In0.125Al0.875As/GaAs0.3125Sb0.6875 on AlAs0.25Sb0.75(110) by ML-HSE06 + SOC → estimated second layer's gap 0.416 eV
interface of In0.0625Al0.25Ga0.6875As with Al0.375Ga0.625P0.6875Sb0.3125 (substrate: GaAs(001)) by ML-HSE06 + SOC → estimated second layer's gap 1.49 eV
interface of InxAl1−xP (x = 0.5) with germanium (substrate: In0.0625Ga0.9375As(001)) by ML-HSE06 + SOC → estimated second layer's gap 0.68 eV
interface of Hg0.6875Zn0.3125S0.1875Se0.8125 with cadmium telluride (substrate: Zn0.125Cd0.875Te(001)) by ML-HSE06 + SOC → estimated second layer's gap 1.26 eV
interface of Ge1−xSnx (x = 0.125) with Si1−xGex (x = 0.5) (substrate: InP(001)) by ML-HSE06 + SOC → estimated second layer's gap 0.428 eV
interface of InxAl1−xAs (x = 0.875) with In0.6875Al0.3125As0.375Sb0.625 (substrate: GaSb(110)) by ML-HSE06 + SOC → estimated second layer's gap 0.604 eV
interface of Al0.1875Ga0.8125As0.4375P0.5625 with In0.0625Al0.9375As0.9375Sb0.0625 (substrate: Ge(110)) by ML-HSE06 + SOC → estimated second layer's gap 1.66 eV
Al0.0625Ga0.9375As0.8125Sb0.1875/In0.5625Al0.4375P on Ga0.5625Al0.4375P(001) by ML-HSE06 + SOC → estimated second layer's gap 1.75 eV
In0.5625Ga0.4375As/GaSb on InP(001) by ML-HSE06 + SOC → estimated second layer's gap 0.67 eV
interface of In0.5625Al0.0625Ga0.375As with InAs1−xPx (x = 0.3125) (substrate: GaSb(110)) by ML-HSE06 + SOC → estimated second layer's gap 0.435 eV
interface of germanium with AlxGa1−xP (x = 0.3125) (substrate: GaAs0.875Sb0.125(001)) by ML-HSE06 + SOC → estimated second layer's gap 1.54 eV
interface of Al0.6875Ga0.3125P0.375Sb0.625 with ZnxMg1−xSe (x = 0.625) (substrate: GaAs(001)) by ML-HSE06 + SOC → estimated second layer's gap 2.65 eV